Estimates, from a fitted model

# ML-estimated highest zone-center phonon frequency [cm⁻¹]; ML-estimated volume per atom [Å³]; ML-estimated Young's modulus [GPa]
NdPdSbO6 | 680, 13.21, 157
RbWH3Se5 | 1600, 23.9, 16.6
CsFeAs | 290, 28.8, 35.8
CrSeCl | 330, 21.4, 46.6
MnN2O7 | 1600, 12.41, 35.4
K6Lu3Al2As7 | 350, 28.2, 41.2
HfBeB | 800, 11.29, 379
CrH12Br2IN4 | 2800, 13.03, 21.0
YS12 | 560, 25.9, 19.4
CoTe2F (space group P21/c) | 320, 20.0, 77
Na2ReO3 | 620, 11.29, 144
Ru0.8Co0.2O2 | 740, 10.31, 229
GaAs0.64P0.36 (space group F-43m) | 360, 21.8, 122
YbNi2B1.95CO0.05 | 1000, 10.54, 193
Ba5Bi6Se14 | 160, 31.0, 55
BaTe4Ni | 210, 30.1, 42.5
Sr2MgTeO6 | 790, 12.38, 194
Ti0.8Ge0.2O2 | 850, 10.67, 229
Fe2Co3Si3O12 (space group Ia-3d) | 950, 9.96, 203
CaB6Te10 | 780, 25.7, 35.5
Fe0.4Co0.6Sb2O4 | 730, 15.11, 58
Zn4Te3Se | 210, 26.5, 66
CsBCl4 | 760, 30.4, 9.7
Zn0.8Al0.2O | 670, 11.72, 133
TiV2O7 | 1000, 15.24, 95
FeSbH8 | 2400, 9.53, 36.6
Rb3Mn2I9 | 170, 40.9, 15.2
InY3(TbO3)4 | 640, 14.48, 176
KS0.7O0.3CN | 2200, 20.0, 17.6
Ge3Pd3PF7O5 | 1100, 15.43, 37.5
Ce0.5Gd1.5MnCoO6 | 650, 11.55, 178
Eu2Pb2O7 | 640, 14.12, 174